Estimates, from a fitted model

Table. ML-estimated T_m [kelvin].
Hg<sub>3</sub>Rh = 780
Be<sub>4</sub>O<sub>7</sub>W = 1800
ZnTe<sub>0.4</sub>O<sub>0.6</sub> = 1500
IN = 350
fluorine = 78
Sb<sub>3</sub>Sr<sub>4</sub> = 1700
HSeCN = 370
BrClSr = 1000